# Properties predicted by machine learning for possibly hypothetical materials (not simulated directly)

ML-r²SCAN predicts that glassy Si-Al-Y-O-N (cation ratio Si:Al:Y = 65:27:8, N/(N+O) = 0.3) (remark: a learned potential made the glass) has a predicted gap with tail states of 3.62 eV. ML-r²SCAN gives amorphous C oxynitride with 15% N (remark: a learned potential made the glass) a static dielectric constant ε$_0$ of 5.76. ML-r2SCAN+rVV10 gives hexagonal KSnAs(10$\bar{1}$0)/cubic BaF$_2$(110), fit 3 (remark: this method failed a lab check) a work of separation W$_{sep}$ of 0.42 J/m^2. ML-r2SCAN+rVV10 gives Ni(001) in contact with Ta$_2$Si(101) (remark: this method failed a lab check) a work of separation W$_{sep}$ of 4.92 J/m^2. ML-r²SCAN gives the Al$_2$O$_3$/crystalline Ti$_3$Ta interface, interfacial oxygen 7 nm⁻² (remark: a learned potential made the glass) an unrelaxed W$_{sep}$ of 2.33 J/m^2. ML-r2SCAN with HSE06's shift gives glassy HfZrTiLuO$_x$ (Hf:Zr:Ti:Lu = 46:23:20:11) (remark: a learned potential made the glass; this method failed a lab check) a predicted band gap energy by the Tauc method of 4.40 eV. ML-HSE predicts that glassy SiScLaO$_x$ (Si:Sc:La = 84:9:7) (remark: a learned potential made the glass) has a predicted gap with tail states of 5.91 eV. ML-r²SCAN gives Ti7B4C4 (Immm) a K$_0$ of 242 GPa.